Output of a DFT surrogate for materials that may not exist:

Calculations on amorphous In56Zn22Hf12Ga10 oxide with ML-DFT-r2SCAN (remark: a learned potential made the glass) yield a static dielectric constant of 16.0.

Calculations on melt-quenched amorphous Si0.86Nb0.14O2.07 with ML-DFT-r2SCAN (remark: a learned potential made the glass) yield a static dielectric constant of 4.67.

Calculations on melt-quenched amorphous Ti0.75W0.25O2.25 with ML-DFT-r2SCAN (remark: a learned potential made the glass) yield a static dielectric constant of 23.4.

With ML-DFT-r2SCAN, we obtain for melt-quenched amorphous Ta0.43Si0.33Y0.12Zr0.12O2.15 (remark: a learned potential made the glass) a static dielectric constant of 12.3.

Calculations on melt-quenched amorphous silicon strontium oxynitride (Sr/(Si+Sr) = 0.29, N/(N+O) = 0.19) with ML-DFT-r2SCAN (remark: a learned potential made the glass) yield a static dielectric constant of 7.9.

Calculations on amorphous S42Al32C26 oxynitride with 5% N with ML-DFT-r2SCAN (remark: a learned potential made the glass) yield a static dielectric constant of 4.92.

Calculations on melt-quenched amorphous Bi0.53La0.47O1.5 with ML-DFT-r2SCAN (remark: a learned potential made the glass) yield a static dielectric constant of 22.6.

With ML-DFT-r2SCAN, we obtain for amorphous Si59W41 at 2.449 g/cm³ (remark: a learned potential made the glass) a static dielectric constant of 18.3.

Calculations on amorphous Hf28Co49H23 at 2.849 g/cm³ with ML-DFT-r2SCAN (remark: a learned potential made the glass) yield a static dielectric constant of 16.4.

With ML-DFT-r2SCAN, we obtain for melt-quenched amorphous In0.44Ti0.37Ge0.19O1.78 (remark: a learned potential made the glass) a static dielectric constant of 17.5.

With ML-DFT-r2SCAN, we obtain for melt-quenched amorphous Zr0.65Si0.35O2 (remark: a learned potential made the glass) a static dielectric constant of 14.5.

Calculations on amorphous Al88Co12 oxynitride with 55% N with ML-DFT-r2SCAN (remark: a learned potential made the glass) yield a static dielectric constant of 10.4.